Surrogate-model predictions

compound  symmetry  system  functional  remark  result
monoclinic hafnium oxide  -  defect pair of interstitial Ni and substitutional In on the Hf site  ML-predicted HSE  -  binding energy (positive if they attract) (In_Hf(-1) + Ni_i(-1) → In_Hf–Ni_i(-2)) 0.29 eV
sapphire (alumina)  -  defect pair of substitutional Zr on the Al site and substitutional Sc on the Al site  ML-HSE  shallow levels aren't counted  transition level above valence band (-2/-3) 8.09 eV
ordered Hf0.5Zr0.5O2  #7  defect pair of substitutional Y on the Hf site and substitutional Be on the Zr site, an ordered alloy  surrogate HSE  -  binding energy (positive if they attract) (Be_Zr(-2) + Y_Hf(-1) → Be_Zr–Y_Hf(-3)) -0.03 eV
C-type yttrium oxide  -  defect pair of substitutional P on the Y site and substitutional Ca on the Y site  estimated HSE  -  binding energy (positive if they attract) (Ca_Y(-1) + P_Y(-2) → Ca_Y–P_Y(-3)) -0.22 eV
argutite (germanium dioxide)  -  defect pair of interstitial F and substitutional Ga on the Ge site  surrogate HSE  -  binding energy (positive if they attract) (between neutral defects) 0.92 eV
wurtzite beryllium oxide  -  defect pair of substitutional Zn on the Be site and substitutional Ag on the Be site  ML-predicted HSE  -  binding energy (positive if they attract) (Ag_Be(+1) + Zn_Be(+1) → Ag_Be–Zn_Be(+2)) -0.32 eV
w-aluminum nitride  -  defect pair of interstitial Mn and substitutional As on the N site  estimated HSE  shallow levels aren't counted  transition level above valence band (0/-1) 5.43 eV
3C-silicon carbide  -  defect pair of substitutional S on the C site and substitutional N on the C site  ML-HSE  shallow levels aren't counted  transition level above valence band (+2/+1) 1.86 eV